Estimates for ideal, clean interfaces

Formula; Theory; Remark; Ideal work of separation [J/m2]
hexagonal WC(101̄0)/orthorhombic BaMgF₄(010) stack; surrogate r2SCAN+rVV10; this method failed a lab check: work of separation; 0.41
fcc Pd(111)/cubic CdF₂(111) stack; surrogate r2SCAN+rVV10; this method failed a lab check: work of separation; 0.81
L12 NbIr₃(100)/tetragonal WB(112) stack; surrogate r2SCAN+rVV10; -; 5.25
hexagonal Tc(0001)/cubic Rb₂O(110) stack; surrogate r2SCAN+rVV10; this method failed a lab check: work of separation; 1.31
bcc Cr(100)/cubic Nb₃Sn(100) stack; surrogate r2SCAN+rVV10; -; 3.24
Pnnm PtGe2(110) on P-3m1 SrZn2As2(0001); surrogate r2SCAN+rVV10; this method failed a lab check: work of separation; 0.78
PbFCl-type NdSF(001)/thortveitite-type In₂Si₂O₇(110) stack; surrogate r2SCAN+rVV10; -; 0.98
fcc Ni(100)/tetragonal PaAs₂(001) stack; surrogate r2SCAN+rVV10; -; 3.21
cubic ScSb(100)/cubic YMg(110) stack; surrogate r2SCAN+rVV10; -; 1.63
P6/mmm ZrB2(11-20) on Pnnm CuSe2(010); surrogate r2SCAN+rVV10; -; 1.98
C2 Ni5Ge3(100) on F-43m GaSb(110); surrogate r2SCAN+rVV10; this method failed a lab check: work of separation; 1.99
cubic Ir(100)/tetragonal CoSn₂(100) stack; surrogate r2SCAN+rVV10; -; 3.61
Sr(111) deposited on Si-terminated V₃Si(111) (A15 structure); surrogate r2SCAN+rVV10; this method has passed no lab check, and failed one on pairs that react; 1.69
tetragonal CuAlS₂(101)/trigonal BaMg₂Sb₂(0001) stack; surrogate r2SCAN+rVV10; -; 0.7
tetragonal MnO₂(100)/thortveitite-type In₂Si₂O₇(110) stack; surrogate r2SCAN+rVV10; -; 0.91
tetragonal SrMoO₄(001)/Ruddlesden-Popper Ca₃Ti₂O₇(100) stack; surrogate r2SCAN+rVV10; -; 1.14